Properties predicted by machine learning (not first-principles results)

At the ML-r2SCAN+U level, Sr2Ca6Mn7GeO24 [P1] shows a separation of the two highest valence bands in the VBM spin channel of 0.007 eV.
According to ML-r2SCAN + SOC, Ag2Br2ClIn [Cmc21] has an energy separation of the spin-split conduction bands of 3.2 meV.
At the ML-r2SCAN+rVV10 level, amorphous Ag11Se61Te28 (remark: a learned potential made the glass) shows a mean coordination of 2.7.
At the ML-DFT (r2SCAN) level, MnNi4Ge [C2/m] shows an interconnect figure of merit ρλ of 15.7 ×10⁻¹⁶ Ω m².
According to ML-r2SCAN + SOC, CsGe2TeSe4 [P-1] has a k-linear conduction-band spin-splitting coefficient of 0.0000 eV Å.
According to ML-DFT (r2SCAN), N6Nb2Pb2Sr7 [C2] has an ω_LO,max at Γ of 814 cm⁻¹.
At the ML-DFT (r2SCAN) level, Th6Ta3Ti3Ge8 [C2221] shows an estimated E_g^SOC of 0.00 eV.
According to ML-r2SCAN+rVV10 shifted to the HSE06 gap, Ba5Ga2Se8 [Cmce] has an estimated absorption onset relative to the band gap of 0.235 eV.
According to ML-HSE06 + SOC, the InAs/In0.625Al0.375As0.75Sb0.25 heterojunction, strained to InP (001) has an estimated energy gap of the first layer of 0.323 eV.
At the ML-DFT (r2SCAN) level, Sr6LuAl(BO3)6 [R-3] shows an effective mass of electrons in the (001) plane of 0.53 m_e.
At the ML-DFT (r2SCAN) level, AgCuSr2 [Pmn21] shows an imaginary part of the interband dielectric function at 0.5 eV of 57.
According to ML-r2SCAN+rVV10 shifted to the HSE06 gap, DyPo2Tl [R-3m] has an index of refraction along c at a wavelength of 589 nm of 4.18.